Surrogate-model predictions

Substitutional Cu on the C site neighboring substitutional S on the C site in 4H-silicon carbide (P63mc) was studied in ML-HSE06, where its association energy (Cu_C′′ + S_C^•• ⇌ (Cu_C-S_C)^×, positive = bound) equals 1.91 eV.

Within ML-predicted HSE06, vacancy-mediated I diffusion on the O sublattice in β-gallium(III) oxide (q=+1) is found to have a migration barrier of 3.75 eV.

Within ML-estimated HSE06, substitutional W on the Hf site neighboring a Cu interstitial in m-hafnia (remark: shallow levels aren't counted) is found to have a transition level (3+/4+) above E_v of 1.73 eV.